# Values estimated by a neural network for materials that may not exist

Calculations on a CaSnO3/PbHfO3 heterostructure (substrate: PbHfO3(001)) with an ML model of a dielectric-dependent hybrid + spin-orbit coupling (remark: this method failed a lab check) yield a valence band offset of CaSnO3 with respect to PbHfO3 of -1.41 eV.
Calculations on K0.5Ag0.5NbO3/NaSbO3 on LaAlO3(001) with an ML model of a dielectric-dependent hybrid + spin-orbit coupling (remark: this method failed a lab check) yield a valence band offset of K0.5Ag0.5NbO3 with respect to NaSbO3 of 1.75 eV.